Rough figures, taken from calculations and perturbed at random

According to approximate HSE06, In occupying one Hf site in the first coordination shell of a single N atom replacing O in monoclinic HfO2 has a defect-pair binding energy for In_Hf(-1) + N_O(-1) → In_Hf–N_O(-2) of 0.05 eV.
At the approximate HSE06 level, Ti on Ga's site next to a vacancy of Ga in β-Ga2O3 (remark: v_Ga can rearrange into a lower defect) shows a binding energy of the pair in charge state -2 of 1.5 eV.
According to approximate HSE06, Al on Ge's site next to Al on Ge's site in rutile GeO2 has a pair binding energy at total charge -1 of 0.01 eV.
At the approximate HSE06 level, H at an interstitial site paired with the O vacancy at nearest-neighbour distance in bixbyite In2O3 (space group Ia-3) (remark: the atom fills the vacancy) shows a complex binding energy with E_F at the conduction band's bottom of 0.66 eV.
According to approximate HSE06, a complex of one C atom in place of a host Si atom and Cu at an interstitial site at nearest-neighbour separation in α-quartz SiO2 (remark: C_Si–Cu_i can rearrange into a lower defect) has a binding energy of the complex formed via C_Si(0) + Cu_i(+1) → C_Si–Cu_i(+1) of -0.06 eV.
At the approximate HSE06 level, aluminum substituting for zirconium paired with lanthanum substituting for hafnium in HfZrO4 (space group Pc) (an ordered alloy) shows a binding energy (positive if they attract) (Fermi level at the conduction band's bottom) of -0.23 eV.
At the approximate HSE06 level, N at an O site paired with a Zn atom occupying an Al site in α-Al2O3 shows a stabilization energy of the pair in N_O(0) + Zn_Al(-1) → N_O–Zn_Al(-1) of 0.69 eV.
At the approximate HSE06 level, gallium on the germanium site next to sulfur substituting for germanium in germanium shows a neutral complex dissociation energy of 0.96 eV.
According to approximate HSE06, the nearest-neighbour configuration of Cd occupying one Ga site and Mn occupying one Ga site in wurtzite GaN (space group P63mc) has a fixed-charge binding energy (q = +1) of 1.45 eV.
According to approximate HSE06, B at a site normally held by Mg as a nearest neighbour of Al at a site normally held by Mg in rock-salt MgO (remark: Al_Mg–B_Mg can rearrange into a lower defect) has a pair binding energy at total charge +1 of 0.31 eV.
According to approximate HSE06, an interstitial H atom and the In-on-Ga substitution on neighbouring sites in zinc-blende GaAs (space group F-43m) has a binding energy (positive if they attract) (In_Ga(0) + H_i(+1) → In_Ga–H_i(+1)) of 0.07 eV.
According to approximate HSE06, Ca on La's site next to interstitial H in rhombohedral LaAlO3 has a binding energy for E_F pinned at mid-gap of 0.58 eV.
According to approximate HSE06, the Si vacancy adjacent to the N_C substitutional defect in 4H-SiC (space group P63mc) (remark: N_C–v_Si can rearrange into a lower defect; v_Si can rearrange into a lower defect) has a fixed-charge binding energy for N_C(+1) + v_Si(-1) → N_C–v_Si(0) of 1.91 eV.
At the approximate HSE06 level, the Ca_Al-V_Al complex in wurtzite AlN (space group P63mc) (remark: Ca_Al–v_Al(+2) can rearrange into a lower defect; the host may rearrange around Ca_Al–v_Al(+2); Ca_Al–v_Al can rearrange into a lower defect; v_Al can rearrange into a lower defect) shows a binding energy at E_F = the valence band's top of 2.31 eV.
According to approximate HSE06, the Ge_La-V_O pair in hexagonal La2O3 (space group P-3m1) has a complex binding energy for total charge -3 of 1.45 eV.